ML estimates for real and hypothetical materials

CuZn(110)–Ca-ended calcium zirconate (010) interface by ML-r2SCAN+rVV10 (remark: this method failed a lab check) => work of separation (WoS) 0.99 J m-2
InVO4 [P-1], In and V on each other's sites, charge: 0 by ML-DFT-r2SCAN => defect formation energy E_form of a closely spaced antisite pair 2.90 eV
Ba₂CrO₄ [I4/mmm, tetragonal] by ML-DFT-PBEsol => ρ(300 K) 79 μΩ-cm
zirconium diboride (0001) [P6/mmm]/Pt₃Si(110) [C2/m] interface by ML-r2SCAN+rVV10 (remark: this method failed a lab check) => work of interfacial separation 5.09 J m-2
amorphous Y46As42Al12 oxynitride with 9% N by ML-DFT-r2SCAN (remark: a learned potential made the glass) => predicted gap with tail states 3.44 eV
iridium(111) contact to single-layer hafnium diselenide by ML-r2SCAN+rVV10 with HSE06 band edges (remark: this method failed a lab check) => electron Schottky barrier 0.43 eV
Ni₂SnTe₃ [P2₁, monoclinic] by ML-DFT-HSE06 => predicted band gap 0.00 eV
La₃CoTe [Pm3̄m, cubic] by ML-r2SCAN+rVV10 => predicted band gap 0.00 eV
stannite-type Cu₂CoSiS₄ by ML-r2SCAN and PBEsol+U => low-frequency dielectric constant 11.2
Zr₂MnSi [P4/mmm, tetragonal] by ML-DFT-r2SCAN => ħω_p 3.18 eV
β-Ga2O3/β-Al1.25In0.5Ga0.25O3 on β-Al1.5In0.5O3(−201) by an ML model of a dielectric-dependent hybrid+SOC (remark: this method failed a lab check) => CBO (β-Al₁.₂₅In₀.₅Ga₀.₂₅O₃ − β-Ga₂O₃) 0.68 eV
Cs₅BiHfO₃ [P2₁/m, monoclinic] by ML-r2SCAN+rVV10 => compression modulus 17.1 GPa
film of PtGa₂ on Ga₂AsP(110) by ML-DFT-r2SCAN => energy per unit interface area 0.94 J m-2
Ge₇Te₁₀(101̄0) slab [R32, rhombohedral] by an ML model of the study of adsorption in HSE06 (starting from r2SCAN's structures) => HSE06 adsorption energy of H -0.02 eV
Si0.3125Ge0.6875/In0.875Ga0.125P on GaAs(110) by ML-HSE06+SOC (remark: this method failed a lab check) => CBO (In₀.₈₇₅Ga₀.₁₂₅P − Si₀.₃₁₂₅Ge₀.₆₈₇₅) 0.02 eV
platinum digermanide [Fm3̄m, cubic] by ML-PBEsol+SOC => ρ(300 K) 25.3 μΩ-cm